# A fitted model's guesses for possibly hypothetical materials (not simulated directly)

## ordered Ca0.5Sr0.5Be2N2 [I4/mcm], (001) facet
ML-r²SCAN results
CO adsorption energy (r2SCAN): -1.35 eV